formula; symmetry; theory; result
Ag2CaO6Pt2; C2/m; ML-r²SCAN; estimated band gap E_g 1.39 eV
Hf3Au4Si2; Cm; ML-r²SCAN; plasma energy 2.56 eV